Learned estimates of DFT results for possibly hypothetical materials (not first-principles results):

We ran ML-DFT-r2SCAN on Cu8InAl3Ca8 (space group P63/mmc, hexagonal) and found that its formation enthalpy is -0.23 eV per atom. We ran ML-r2SCAN+D3 on melt-quenched amorphous Se0.49Sb0.42Si0.09 (remark: a learned potential made the glass) and found that its formation energy per atom is -0.16 eV per atom. We ran ML-r2SCAN+D3 on amorphous As37Si16Ga34Te13 (remark: a learned potential made the glass) and found that its estimated Eg excluding tail states is 1.53 eV. We ran ML-DFT-r2SCAN on In3ScTe4S(100) surface (space group I-43m, cubic) and found that its ΔE_O* (r2SCAN) is 0.40 eV. When Ir3W on a SiO2 substrate is calculated with ML-DFT-r2SCAN (remark: a learned potential made the glass; this method failed a lab check), the effective workfunction Φ_eff is 4.71 eV. When Au migration by the vacancy mechanism in Cs3Au2O4 (space group C2) (charge: 2, path: the easiest) is calculated with ML-r2SCAN on a learned potential's paths, the activation energy for migration is 1.21 eV. We ran ML-evGW0 on orthorhombic GaScSr2O5 and found that its estimated Eg is 5.54 eV. When amorphous Al70B21Si9 oxide is calculated with ML-r2SCAN with HSE06's shift (remark: a learned potential made the glass; this method failed a lab check), the estimated Eg (Tauc) is 6.11 eV.